Approximate values from a learned model (not calculations).

Compound; Method; Remark; φBp [eV]
P42/mnm IrO2(100) on Fm-3m PbSe(111); ML-r2SCAN+rVV10 with HSE06 band edges; this method failed a lab check; 0.04
SrSb₂O₆(112̄0) contacted by Tm(0001), fit 2; ML-r2SCAN+rVV10 with HSE06 band edges; "this method failed a lab check; 4f levels left out"; 4.45
Pnma PtSi(011) on P-6m2 InSe(0001); ML-r2SCAN+rVV10 with HSE06 band edges; this method failed a lab check; 1.13
cubic ZrO₂(111) contacted by WTe₂(001); ML-r2SCAN+rVV10 with HSE06 band edges; this method failed a lab check; 3.12
Fm-3m Pt(100) on Cmcm Sr3Sn2O7(100), fit 2; ML-r2SCAN+rVV10 with HSE06 band edges; this method failed a lab check; 3.10
Y₂SiO₅(101̄) contacted by Fe₃Al₂Si₄(001); ML-r2SCAN+rVV10 with HSE06 band edges; this method failed a lab check; 4.77
Cu₃PSe₄(110) contacted by TiSb₂(112); ML-r2SCAN+rVV10 with HSE06 band edges; this method failed a lab check; 0.47
ScAl₃N₄(010) [wurtzite (11-20)] contacted by TiSi(001); ML-r2SCAN+rVV10 with HSE06 band edges; this method failed a lab check; 2.98
AlInP₂(112) [zincblende (110)] contacted by Cu(100); ML-r2SCAN+rVV10 with HSE06 band edges; this method failed a lab check; 1.20
P63/mmc Os(10-11) on Fm-3m KI(100); ML-r2SCAN+rVV10 with HSE06 band edges; this method failed a lab check; 2.99
ZnPdF₆(011̄2) contacted by Au(111); ML-r2SCAN+rVV10 with HSE06 band edges; this method failed a lab check; 3.35
Li₃Sb(110) contacted by LiZn(111), fit 3; ML-r2SCAN+rVV10 with HSE06 band edges; this method failed a lab check; 0.55
K₂Se₃(110) contacted by Pt(100), fit 3; ML-r2SCAN+rVV10 with HSE06 band edges; this method failed a lab check; 0.70
P6/mmm LaGa2(0001) on Fd-3m Y2Ti2O7(100); ML-r2SCAN+rVV10 with HSE06 band edges; this method failed a lab check; 4.11
P63/mmc C(0001) on F-43m GaAs(110); ML-r2SCAN+rVV10 with HSE06 band edges; this method failed a lab check; 0.69
Pm-3m ThRh3(100) on Fm-3m CaTe(100); ML-r2SCAN+rVV10 with HSE06 band edges; this method failed a lab check; 1.28
TiS₃(101̄) contacted by Cu₃Sn(100); ML-r2SCAN+rVV10 with HSE06 band edges; this method failed a lab check; 0.66
BeP₂(111̄) contacted by Fe(100); ML-r2SCAN+rVV10 with HSE06 band edges; this method failed a lab check; 0.80
PdP₂O₆(010) contacted by MnSb(101̄1); ML-r2SCAN+rVV10 with HSE06 band edges; this method failed a lab check; 2.02
GeAsSe(001) contacted by NiAl(110); ML-r2SCAN+rVV10 with HSE06 band edges; this method failed a lab check; 1.32
ferroelectric orthorhombic HfO₂(100) contacted by LaCuO₃(011̄2); ML-r2SCAN+rVV10 with HSE06 band edges; this method failed a lab check; 2.31
hexagonal GaN(101̄0) contacted by HfC(100); ML-r2SCAN+rVV10 with HSE06 band edges; this method failed a lab check; 1.95
R-3m Sb(0001) on Cmcm La3TaO7(001), fit 2; ML-r2SCAN+rVV10 with HSE06 band edges; this method failed a lab check; 2.82
Zn₂SnO₄(101) [spinel (111)] contacted by hexagonal NbN(101̄0); ML-r2SCAN+rVV10 with HSE06 band edges; this method failed a lab check; 2.08
BiSe₂(100) contacted by Ru(0001); ML-r2SCAN+rVV10 with HSE06 band edges; this method failed a lab check; 0.40
SrZrN₂(101̄4) contacted by Mg(0001); ML-r2SCAN+rVV10 with HSE06 band edges; this method failed a lab check; 1.32
HoAuSn(110) contacted by Nb₃Sn(111); ML-r2SCAN+rVV10 with HSE06 band edges; "this method failed a lab check; 4f levels left out"; -0.18
InGaO₃(0001) contacted by BaNbO₃(111); ML-r2SCAN+rVV10 with HSE06 band edges; this method failed a lab check; 3.78
P213 RhSi(100) on Cmcm CaSO4(001); ML-r2SCAN+rVV10 with HSE06 band edges; this method failed a lab check; 4.49
c-BN(100) contacted by Ti₂AlC(0001), fit 2; ML-r2SCAN+rVV10 with HSE06 band edges; this method failed a lab check; 3.22
P63/mcm Hf5Al3N(10-11) on I-42d CuGaS2(110); ML-r2SCAN+rVV10 with HSE06 band edges; this method failed a lab check; 1.33
R-3m Bi(01-12) on R-3m KErS2(0001); ML-r2SCAN+rVV10 with HSE06 band edges; "this method failed a lab check; 4f levels left out"; 0.30